These calculated values have been blurred a little, so none is exact

approximate HSE06 predicts that a complex of a substitutional carbon impurity at the oxygen site and a substitutional titanium impurity at the aluminum site (C_O–Ti_Al) in sapphire (alumina) has a binding energy (C_O⁻¹ + Ti_Al⁰ ⇌ (C_O–Ti_Al)⁻¹, positive = bound) of 2.21 eV.
approximate HSE06 predicts that W on Hf's site next to Zr on Hf's site in monoclinic HfO2 (P21/c) has an acceptor level (0/-1) below Ec of 0.61 eV.